Estimates, from a fitted model

# ML-estimated thermal conductivity λ [W/(cm K)]; ML-estimated enthalpy of formation [eV/atom]; ML-estimated Vickers hardness H_V [GPa]; ML-estimated Debye temperature θ_D [K]; ML-estimated melting temperature [K]
C2/c Li2TiSe3: 0.010, -1.33, 1.57, 262, 1109
Tl2Ca(CO3)2: 0.010, -1.74, 1.73, 241, 1000
Na3AgTe2: 0.009, -0.84, 0.74, 177, 991
CsSr2I5: 0.0053, -1.91, 0.473, 113, 897
Ca0.7O4Pd0.3W: 0.024, -2.41, 5.4, 335, 1480
As3LaRb4: 0.0077, -0.77, 1.35, 154, 1131
Cs2LuYF8: 0.016, -3.97, 1.91, 247, 1253
Ca0.08Cd0.92F2: 0.025, -2.57, 1.74, 324, 1292
lutetium hafnate (Fd-3m): 0.018, -3.80, 13.5, 444, 2642
NNaOSe: 0.016, -0.58, 0.98, 227, 538
Ce2Te0.5Se0.5O2: 0.024, -3.32, 5.7, 283, 2285
KNdMo2O8: 0.026, -2.55, 3.61, 314, 1440
Zn0.83Mg0.17Se: 0.043, -0.97, 1.64, 266, 1620
Fe3Mg2Sb3O14: 0.067, -1.94, 10.2, 566, 1628
BaGa4Te7: 0.0063, -0.74, 2.70, 184, 1137
Yb2Er2In2Si6O21: 0.041, -3.24, 10.8, 497, 2070